Surrogate-model predictions

Formula; Functional; Remark; Work of separation per unit area [J m⁻²]
SrRuO3(010)/Rb2HgO2(001) stack; estimated r2SCAN+rVV10; this method failed a lab check: work of separation; 1.78